Compound	Space group	Functional	Result
CdBr2	Pmm2	ML-r2SCAN and r2SCAN+rVV10	ε_inf 3.85
FrAgCO3	Ibca, #73	ML-hybrid DFT (HSE06)	ε_inf 2.91
Ba2GeO3	P21/m, #11	ML-DFT (r2SCAN)	clamped-ion permittivity ε_∞ computed with the r2SCAN functional 4.26
Ac6Te4Se3S2	C2221, #20	ML-DFT (r2SCAN)	clamped-ion permittivity ε_∞ computed with the r2SCAN functional 7.11
IrP2O7	P-1, #2	ML-HSE06, on the structure from r2SCAN+U	ε_inf 3.52
TmAG (Tm3Al5O12)	-	ML-DFT (r2SCAN)	clamped-ion permittivity ε_∞ computed with the r2SCAN functional 3.44
Nd6Si4C11N26	P21212, #18	ML-DFT (r2SCAN)	clamped-ion permittivity ε_∞ computed with the r2SCAN functional 3.84
Rb2UZrO6	Fm-3m	ML-r2SCAN+U and PBEsol+U	ε_inf 5.01